In place of calculations or measurements, all entries below give a machine-learned model's estimate of what the named method would yield. Some random noise has been added.

The surrogate HSE06 prediction for the pair binding strength (energy by which the neutral pair lies below its separate neutral constituents) of the centre in GaSb (F-43m) resulting from the capture of a single Cr interstitial by a vacancy on the Ga sublattice is 2.6 eV.
Property: pairwise binding energy; system: an extra Hf atom between lattice sites and substitutional Cl on the O site in adjacent positions in the CeO2 lattice (remark: all defects neutral); surrogate HSE06 value: -0.08 eV.
Q: What is the surrogate HSE06 defect-pair binding energy for substitutional Ta on the In site paired with a vacancy on the As sublattice at nearest-neighbour distance in In0.5Ga0.5As, with In and Ga in alternate (001) planes (the real alloy is mostly random) (remark: all defects neutral)? A: 0.2 eV.
The surrogate HSE06 prediction for the binding energy (neutral pair relative to its separate neutral parts, positive if bound) of an added Ti atom on top of the layer directly beside one Zn atom adsorbed on the sheet in monolayer MoS2 is about 1.5 eV.
[surrogate HSE06] The binding energy (drop in energy from two distant neutral defects to one neutral pair) for an empty Ga lattice site next to an extra Ni atom between lattice sites in zinc-blende GaAs is 3.59 eV.
Surrogate HSE06 puts the pair binding strength (energy by which the neutral pair lies below its separate neutral constituents) for substitutional Pt on the Ce site as a nearest neighbour of interstitial Co in fluorite CeO2 at 3.3 eV.
Turning to the 1NN complex of the Mn interstitial with H at a site normally held by C in 3C-SiC, the surrogate HSE06 binding energy (neutral pair relative to its separate neutral parts, positive if bound) amounts to 4.2 eV.
Surrogate HSE06 pair dissociation energy (energy needed to split the neutral pair into isolated neutral defects) for a complex of one Ni atom in place of a host In atom and the C_i defect at nearest-neighbour separation in InP: 1.90 eV.
Our surrogate HSE06 estimate of the binding energy (neutral pair relative to its separate neutral parts, positive if bound) for the 1NN complex of Hf occupying one Ga site with interstitial C in GaN is 2.0 eV.
In surrogate HSE06, the neutral binding energy (referenced to the two isolated neutral defects, positive if pairing is favoured) associated with an interstitial Pd atom directly beside one W atom in place of a host B atom in BN (F-43m) is about 2.1 eV.
At the surrogate HSE06 level, the association energy (energy released on pairing, with all species neutral) for the nearest-neighbour pair of the Cu_i defect and a single Sb atom replacing Zn in zinc-blende ZnSe is about 0.71 eV.
If you need the defect-defect binding energy for a complex of an empty W lattice site and Bi occupying one W site at nearest-neighbour separation in WS2 (P63/mmc) (remark: all defects neutral), surrogate HSE06 gives 0.7 eV.
According to surrogate HSE06, the pairing energy (isolated neutral defects minus neutral pair, positive if bound) for the nearest-neighbour pair of As on the O sublattice and Se occupying one O site in quartz-type GeO2 equals 0.3 eV.
